ML estimates for materials that may not exist (not simulated directly).

Within ML-r2SCAN+rVV10, TiNbVSeO2 [P6_3mc, no. 186] is found to have a modulus of elasticity in shear of 89 GPa.
Within ML-r²SCAN, Ni12Ge2B3Br [P6/mmm, no. 191] is found to have a modulus of elasticity in shear of 58 GPa.
Within ML-r2SCAN+rVV10, CoRhSe4 [P2/m, no. 10] is found to have a modulus of elasticity in shear of 24.7 GPa.
Within ML-r²SCAN, BaScV5Ir2Pt2W5 [P3m1, no. 156] is found to have a modulus of elasticity in shear of 74 GPa.
Within ML-r²SCAN, Ba2Rh4InAs3 [P-4m2, no. 115] is found to have a modulus of elasticity in shear of 38.0 GPa.
Within ML-r²SCAN, BaCo2Cd [R-3m, no. 166] is found to have a modulus of elasticity in shear of 21.8 GPa.
La5Ge2C2 [Pbam, no. 55] was studied in ML-r²SCAN, where its modulus of elasticity in shear equals 29.0 GPa.
Within ML-r2SCAN+rVV10, NH4LuCl4 [C2/c, no. 15] is found to have a modulus of elasticity in shear of 8.3 GPa.